A fitted model's guesses for materials that may not exist

Crystal  Symmetry  Functional  Reflectance below the gap
Sc₂BaF₈  No. 12  ML-r2SCAN meta-GGA  0.0586
VIn₇Cu₈Se₈S₈  No. 5  ML-HSE06 hybrid DFT  0.223
AgBiOSe  No. 129  ML-r2SCAN meta-GGA  0.292
MnBi3(VO4)6  P1  ML-r²SCAN+U and HSE06  0.122
Al₂Ba₂SrAs₄  No. 8  ML-r2SCAN meta-GGA  0.243
SrCrV₂O₈  No. 12  ML-HSE06 hybrid DFT  0.119
Cr₁₈Mn₃Dy₉O₄₉  No. 6  ML-HSE06 hybrid DFT  0.149
SnCu₂GeSb₄  No. 82  ML-HSE06 hybrid DFT  0.374
Sn₂ZnBeAs₄  No. 82  ML-HSE06 hybrid DFT  0.295
AlNaGe₂O₆  No. 15  ML-HSE06 hybrid DFT  0.071
KTi2VSn2F12  P-1  ML-HSE06 hybrid DFT  0.0615
Al₄Na₆Sb₃As₃  No. 1  ML-r²SCAN and r²SCAN+rVV10  0.225
Mg3Be3Ga6AgSbO18  P-1  ML-HSE06 hybrid DFT  0.082
tantalum oxytriiodide (TaOI₃)  No. 5  ML-r²SCAN and r²SCAN+rVV10  0.181
Pt₃VMg₃Fr₆S₁₀  No. 71  ML-r²SCAN and r²SCAN+rVV10  0.150
Ti2V4CdFe2O12  Cc  ML-r²SCAN+U and HSE06  0.172
Bi₂DyO₄I  No. 123  ML-r2SCAN meta-GGA  0.175
Hf₃InN₅  No. 12  ML-r2SCAN meta-GGA  0.239
Mg₂CaTeO₆  No. 146  ML-HSE06 hybrid DFT  0.078
Gd₅Sb₂O₁₀Cl  No. 12  ML-HSE06 hybrid DFT  0.120
TaSrSbO₆  No. 163  ML-r2SCAN meta-GGA  0.092
SnBiTe₃  No. 162  ML-r²SCAN and r²SCAN+rVV10  0.368
Cu₂HgP₂O₈  No. 1  ML-r²SCAN and HSE06  0.086
Bi₃Mn₄SbSe₈Br₃F  No. 12  ML-r²SCAN and PBEsol+U  0.293
Sr2ZnZrS5  Cmc21  ML-HSE06 hybrid DFT  0.166
Pt₂PdHg₆Rb₆I₂₄  No. 1  ML-HSE06 hybrid DFT  0.133
Ca₁₀P₆O₂₄W  No. 147  ML-r2SCAN meta-GGA  0.073
Ca₂BaSe₃  No. 164  ML-HSE06 hybrid DFT  0.143
LuCuBi₂O₆  No. 61  ML-HSE06 hybrid DFT  0.184
Sr4OCl6  P63mc  ML-HSE06 hybrid DFT  0.0678
YbBrF  C2/m  ML-HSE06 hybrid DFT  0.086
SrCuScSeS2  Cmcm  ML-r2SCAN meta-GGA  0.204